# A fitted model's guesses for materials that may not exist

ML-r2SCAN with hybrid band edges predicts that Ge₂Ho₂O₇ deposited on 1L-MoSe₂ (remark: a learned potential made the glass; this method failed a lab check; 4f levels left out) has an electron barrier of 1.4 eV. ML-r2SCAN with hybrid band edges gives Al₀.₅Lu₀.₅O₁.₂₉N₀.₁₄ deposited on 4H-SiC (remark: a learned potential made the glass; this method failed a lab check) an electron barrier of 0.6 eV. ML-r2SCAN with hybrid band edges gives Si₀.₇Y₀.₃O₁.₅₉N₀.₁₈ deposited on 4H-SiC (remark: a learned potential made the glass; this method failed a lab check) an electron barrier of 2.0 eV. ML-r2SCAN with hybrid band edges gives amorphous Ce0.8P0.2O2.1 on GaN (remark: a learned potential made the glass; this method failed a lab check) an electron barrier of 1.0 eV. ML-r2SCAN with hybrid band edges gives TiₓSi₁₋ₓO₂ (x = 0.9) deposited on InGaAs₂ (remark: a learned potential made the glass; this method failed a lab check) an electron barrier of 1.6 eV. ML-r2SCAN with hybrid band edges predicts that Sm₀.₈Si₀.₂O₁.₃₇N₀.₁₅ deposited on 4H-SiC (remark: a learned potential made the glass; this method failed a lab check; 4f levels left out) has an electron barrier of 0.5 eV. ML-r2SCAN with hybrid band edges gives amorphous Si0.7Ge0.3O2 on SiGe3 (remark: a learned potential made the glass; this method failed a lab check) an electron barrier of 2.9 eV. ML-r2SCAN with hybrid band edges gives Al₀.₈Ta₀.₂O₁.₆ deposited on 1L-MoTe₂ (remark: a learned potential made the glass; this method failed a lab check) an electron barrier of 1.4 eV. ML-r2SCAN with hybrid band edges gives amorphous Ti0.7Si0.3O2 on GaP (remark: a learned potential made the glass; this method failed a lab check) an electron barrier of 0.6 eV. ML-r2SCAN with hybrid band edges predicts that amorphous La2O3 on SiGe3 (remark: a learned potential made the glass; this method failed a lab check) has an electron barrier of 2.4 eV. ML-r2SCAN with hybrid band edges predicts that Ta₀.₉Ga₀.₁O₂.₄ deposited on GaN (remark: a learned potential made the glass; this method failed a lab check) has an electron barrier of 1.3 eV. ML-r2SCAN with hybrid band edges predicts that Al₂Si₂O₇ deposited on 1L-WSe₂ (remark: a learned potential made the glass; this method failed a lab check) has an electron barrier of 1.7 eV. ML-r2SCAN with hybrid band edges predicts that amorphous Ti0.6Sr0.4O1.6 on 4H-SiC (remark: a learned potential made the glass; this method failed a lab check) has an electron barrier of -0.1 eV. ML-r2SCAN with hybrid band edges gives Zn₀.₇La₀.₃O₀.₈₄N₀.₂₁ deposited on 1L-WSe₂ (remark: a learned potential made the glass; this method failed a lab check) an electron barrier of 1.1 eV. ML-r2SCAN with hybrid band edges gives Ti₀.₈Sm₀.₂O₁.₉ deposited on GaN (remark: a learned potential made the glass; this method failed a lab check; 4f levels left out) an electron barrier of 0.8 eV. ML-r2SCAN with hybrid band edges predicts that Hf₀.₉Al₀.₁O₁.₉₅ deposited on 1L-WSe₂ (remark: a learned potential made the glass; this method failed a lab check) has an electron barrier of 1.5 eV. ML-r2SCAN with hybrid band edges predicts that Lu₀.₈Ca₀.₂O₁.₄ deposited on 4H-SiC (remark: a learned potential made the glass; this method failed a lab check) has an electron barrier of -0.1 eV. ML-r2SCAN with hybrid band edges predicts that Si₃N₄ deposited on InGaAs₂ (remark: a learned potential made the glass; this method failed a lab check) has an electron barrier of 2.8 eV. ML-r2SCAN with hybrid band edges gives Si₀.₉Sc₀.₁O₁.₉₅ deposited on InAlAs₂ (remark: a learned potential made the glass; this method failed a lab check) an electron barrier of 3.4 eV. ML-r2SCAN with hybrid band edges gives Si₀.₆Mg₀.₄O₁.₆ deposited on 1L-MoS₂ (remark: a learned potential made the glass; this method failed a lab check) an electron barrier of 2.9 eV. ML-r2SCAN with hybrid band edges gives Lu₀.₅Hf₀.₅O₁.₂₇N₀.₃₂ deposited on InSb (remark: a learned potential made the glass; this method failed a lab check) an electron barrier of 2.9 eV. ML-r2SCAN with hybrid band edges gives Al₀.₆B₀.₄O₁.₅ deposited on 4H-SiC (remark: a learned potential made the glass; this method failed a lab check) an electron barrier of 1.7 eV. ML-r2SCAN with hybrid band edges gives Ta₀.₈Y₀.₂O₂.₃ deposited on Ge (remark: a learned potential made the glass; this method failed a lab check) an electron barrier of 1.9 eV. ML-r2SCAN with hybrid band edges predicts that amorphous Ho0.5Be0.5O1.07N0.12 on GaN (remark: a learned potential made the glass; this method failed a lab check; 4f levels left out) has an electron barrier of 1.7 eV. ML-r2SCAN with hybrid band edges gives WN₂ deposited on Ge (remark: a learned potential made the glass; this method failed a lab check) an electron barrier of 0.9 eV. ML-r2SCAN with hybrid band edges gives Ga₀.₉Sc₀.₁O₁.₅ deposited on 4H-SiC (remark: a learned potential made the glass; this method failed a lab check) an electron barrier of -0.8 eV. ML-r2SCAN with hybrid band edges gives amorphous Mg0.6Nb0.4O1.16N0.29 on GaN (remark: a learned potential made the glass; this method failed a lab check) an electron barrier of 0.7 eV. ML-r2SCAN with hybrid band edges gives amorphous Er2Si2O7 on monolayer MoSe2 (remark: a learned potential made the glass; this method failed a lab check; 4f levels left out) an electron barrier of 2.5 eV. ML-r2SCAN with hybrid band edges gives LuO₁.₂₉N₀.₁₄ deposited on Si (remark: a learned potential made the glass; this method failed a lab check) an electron barrier of 1.5 eV. ML-r2SCAN with hybrid band edges gives amorphous Nb2Sr2O7 on Ge (remark: a learned potential made the glass; this method failed a lab check) an electron barrier of 2.1 eV. ML-r2SCAN with hybrid band edges predicts that Zr₀.₇Sc₀.₃O₁.₈₅ deposited on 1L-WS₂ (remark: a learned potential made the glass; this method failed a lab check) has an electron barrier of 1.7 eV. ML-r2SCAN with hybrid band edges gives amorphous Al0.6Ti0.4O1.7 on GaAs (remark: a learned potential made the glass; this method failed a lab check) an electron barrier of 1.2 eV.